trigonal La2O3 (0001) covered by rhombohedral KNdS2 (0001); ML-r2SCAN+rVV10 with HSE06 band edges (remark: 4f levels left out); valence band offset of KNdS2 with respect to La2O3 3.00 eV
Sc2ZrS5 (C2/c); ML-r²SCAN; estimated electronic band gap 1.39 eV
amorphous In10As7Si57Te26; ML-r2SCAN+rVV10 (remark: a learned potential made the glass); material density 4.18 g/cc
Ir4Pb5 (P-4c2), (0 0 1) surface plane; ML-r²SCAN; work function φ 3.99 eV